Estimates, from a fitted model

Columns: ML-estimated melting point T_m [K]; ML-estimated atomic volume [Å³]; ML-estimated formation enthalpy [eV per atom]; ML-estimated Young's modulus [GPa]
Sc$_{7}$In$_{2}$: 1694, 23.3, -0.44, 94
Sr3Ta2Pt3O4F20: 970, 14.15, -2.74, 51
Ca$_{2}$CdSi$_{2}$O$_{7}$: 1689, 12.98, -3.04, 105
calcium disulfide (CaS$_{2}$): 1404, 21.5, -1.64, 81
CrSSi (space group Pnma): 1451, 14.41, -0.53, 211
RbS2N3: 456, 20.4, -0.02, 17.5
YbAl$_{8}$Nb$_{4}$: 1844, 17.14, -0.42, 207
vanadium(V) bromide (VBr$_{5}$) (space group C2/c): 369, 30.8, -0.72, 14.2
Cs$_{9}$BiTe$_{6}$ (space group I4/mcm): 968, 49.1, -1.08, 15.8
Cs$_{3}$Cd$_{20}$: 647, 26.3, -0.10, 43.2
Cu(PF$_{6}$)$_{2}$: 435, 12.87, -2.59, 26.3
AuBiO3: 1135, 14.38, -0.69, 96
LaPb: 1650, 32.4, -0.74, 66
Na8CeO6: 1287, 14.18, -2.01, 87
RbBi$_{3}$F$_{10}$: 909, 15.20, -2.49, 56
Mo$_{0.31}$W$_{0.69}$S$_{2}$: 1574, 17.78, -0.92, 101
ErH3: 1383, 9.24, -0.62, 135
Cu$_{2}$SiO$_{4}$: 1477, 10.56, -1.79, 143
Cu$_{1.6}$Zn$_{1.4}$InS$_{4}$: 1354, 20.1, -0.72, 75
Rb$_{6}$Sn$_{3}$Sb$_{2}$F$_{18}$: 766, 19.89, -2.64, 28.0
LaBe$_{2}$: 1440, 18.33, -0.01, 82
SmHo: 1393, 31.9, -0.05, 54
SFe$_{2}$ (space group Cmmm): 1263, 13.00, -0.32, 135
Tl$_{3}$Te$_{3}$As: 573, 32.5, -0.22, 15.4
Re$_{3}$Nb: 2769, 15.53, -0.06, 319
RhFe3: 1643, 12.90, -0.08, 169
Nb$_{3.81}$Ge$_{0.19}$: 2364, 17.86, -0.08, 106
Ca$_{9}$Nb$_{2}$Al$_{2}$Mo$_{3}$O$_{26}$: 1701, 12.82, -3.00, 128
Cs$_{2}$SeI$_{6}$: 714, 42.6, -0.77, 14.6
NaAlBr4: 499, 32.6, -1.57, 12.7
TaSe$_{1.57}$Te$_{0.43}$: 1528, 22.8, -0.80, 65